Predictions of a model fitted to DFT for materials that may not exist (not simulated directly)

Calculations on amorphous AlS (atomic ratio Al:S = 87:13) with ML-r2SCAN+rVV10 (remark: a learned potential made the glass) yield an elastic modulus of 78 GPa.
Calculations on amorphous Al–La–Hf–Ga–O (27 at.% Al, 5.9 at.% La, 4.3 at.% Hf, 2 at.% Ga and 60.9 at.% O) with ML-r2SCAN+rVV10 (remark: a learned potential made the glass) yield an elastic modulus of 129 GPa.